# Machine-learning estimates for possibly hypothetical materials

amorphous Ta30N41H12B17 at 2.278 g/cm³ | ML-r2SCAN+rVV10 (remark: a learned potential made the glass) | energy of formation -0.90 eV atom⁻¹
a-Co61Si8B31 (at.%) | ML-r2SCAN (remark: a learned potential made the glass) | energy of formation -0.07 eV atom⁻¹